Estimates for ideal, clean interfaces

{"formula": "R-3m B13C2(01-12) on Pnma SrRuO3(100)", "xc": "surrogate r²SCAN+rVV10", "interfacial work of separation [J m⁻²]": 3}
{"formula": "Cs2ZrCl6(110) covered by ScSb(100)", "xc": "surrogate r²SCAN+rVV10", "remark": "this method failed a lab check: work of separation", "interfacial work of separation [J m⁻²]": 0.2}
{"formula": "Cu2HgSiSe4(010) covered by TiW(111) [bcc (111)]", "xc": "surrogate r²SCAN+rVV10", "remark": "this method failed a lab check: work of separation", "interfacial work of separation [J m⁻²]": 2.8}
{"formula": "NdGaO3(001) covered by ScAlN2(010) [wurtzite (10-10)]", "xc": "surrogate r²SCAN+rVV10", "interfacial work of separation [J m⁻²]": 1.9}
{"formula": "CdSnP2(100) covered by tetragonal YSi2(001)", "xc": "surrogate r²SCAN+rVV10", "remark": "this method failed a lab check: work of separation", "interfacial work of separation [J m⁻²]": 1.2}
{"formula": "PbS(110) covered by LiC(011)", "xc": "surrogate r²SCAN+rVV10", "interfacial work of separation [J m⁻²]": 0.5}
{"formula": "Nb3Al2C(100) covered by Al(110)", "xc": "surrogate r²SCAN+rVV10", "interfacial work of separation [J m⁻²]": 3.4}
{"formula": "TiSi2(001) (Fddd) covered by Mo2GaC(0001)", "xc": "surrogate r²SCAN+rVV10", "interfacial work of separation [J m⁻²]": 4.8}
{"formula": "Al(001) on ScB2(10−11) (aluminium diboride structure)", "xc": "surrogate r²SCAN+rVV10", "remark": "this method has passed no lab check, and failed one on pairs that react", "interfacial work of separation [J m⁻²]": 2.5}
{"formula": "rhombohedral MoS2(0001) covered by CuAlS2(101)", "xc": "surrogate r²SCAN+rVV10", "interfacial work of separation [J m⁻²]": 0.3}
{"formula": "YSb(100) covered by tetragonal MoO2(001)", "xc": "surrogate r²SCAN+rVV10", "interfacial work of separation [J m⁻²]": 1.3}
{"formula": "Pm-3m LaB6(111) on Immm V3B4(001)", "xc": "surrogate r²SCAN+rVV10", "interfacial work of separation [J m⁻²]": 3}
{"formula": "Mg(10-10) covered by YCu5(10-10)", "xc": "surrogate r²SCAN+rVV10", "interfacial work of separation [J m⁻²]": 2.1}
{"formula": "Cu3Au(111) on TiSi2(010) (C49 structure)", "xc": "surrogate r²SCAN+rVV10", "remark": "this method has passed no lab check, and failed one on pairs that react", "interfacial work of separation [J m⁻²]": 2.9}
{"formula": "SrIn2O4(100) covered by CdCl2(0001)", "xc": "surrogate r²SCAN+rVV10", "interfacial work of separation [J m⁻²]": 0.3}
{"formula": "Cu3Ge(001) covered by ZrPtGe(100)", "xc": "surrogate r²SCAN+rVV10", "interfacial work of separation [J m⁻²]": 3.1}
{"formula": "RbHoSe2(10-14) covered by Mg3Sb2(10-11)", "xc": "surrogate r²SCAN+rVV10", "interfacial work of separation [J m⁻²]": 0.7}
{"formula": "Ti3Se4(10-10) covered by Ta(110)", "xc": "surrogate r²SCAN+rVV10", "interfacial work of separation [J m⁻²]": 2.2}
{"formula": "MoN(10-11) covered by Al(111)", "xc": "surrogate r²SCAN+rVV10", "interfacial work of separation [J m⁻²]": 3.1}
{"formula": "BaF2(110) covered by BaPdS2(110)", "xc": "surrogate r²SCAN+rVV10", "interfacial work of separation [J m⁻²]": 0.6}
{"formula": "HoS(100) covered by TaB2(10-12)", "xc": "surrogate r²SCAN+rVV10", "interfacial work of separation [J m⁻²]": 2.2}
{"formula": "Ba2OTe(001) covered by Al(111)", "xc": "surrogate r²SCAN+rVV10", "remark": "this method failed a lab check: work of separation", "interfacial work of separation [J m⁻²]": 0.5}
{"formula": "P-3m1 ZrTe2(0001) on R-3m TlBiS2(0001)", "xc": "surrogate r²SCAN+rVV10", "remark": "this method failed a lab check: work of separation", "interfacial work of separation [J m⁻²]": 0.3}
{"formula": "Cu(111) covered by Cd(10-11)", "xc": "surrogate r²SCAN+rVV10", "interfacial work of separation [J m⁻²]": 2.3}